Estimates, from a fitted model

# ML-estimated polycrystalline bulk modulus [GPa]; ML-estimated Young's modulus [GPa]; ML-estimated energy of formation [eV atom⁻¹]
PtV2 [Fd-3m, no. 227] 239 246 -0.38
Ca3Ir7O15 180 161 -1.42
Ba0.92Ni4Sn8.3Sb3.7 81 104 -0.33
thulium tantalate 169 193 -3.57
YCuSe2 55 70 -1.41
ZrSiS0.9O0.1 [P4/nmm, no. 129] 144 228 -1.42
Ni7Rh3 207 236 0.00
In0.9Pb0.1 40.1 18.9 -0.05
PtSi2 171 188 -0.44
P7Y5 87 131 -1.40
EuIr2As2 110 105 -0.77
Al2Pb0.3Sn0.7O4 65 95 -2.78
CuPdS4 [P2/c, no. 13] 57 73 -0.24
MnOSb 47.7 67 -1.16
fluorine 4.01 8.9 -0.22
Li2Cr2O7 [P-1] 31.4 46.6 -1.90
C6Ta5 326 501 -0.69
LaMnS3 70 82 -1.74
Pd3Rh 203 178 0.04
Cs3H6PO7 21.3 22.7 -1.70
Cr0.33Zr0.5F3.67 17.7 35.5 -3.23
O2PtSr 112 135 -1.89
YbMgHg 44.4 53 -0.46
AlGe12Ru4 132 164 -0.24
NbB1.5Cl0.5 150 265 -0.96
POs2 318 303 -0.16
GdNi12 171 201 -0.15
MoO7V2 44.7 85 -2.25
Pt0.8Sb0.2 209 129 -0.21
Al0.74Ga2.26Fe [P42/mnm, no. 136] 101 176 -0.23
Fe3NbO7 170 177 -2.05
AlEuGe 51 88 -0.67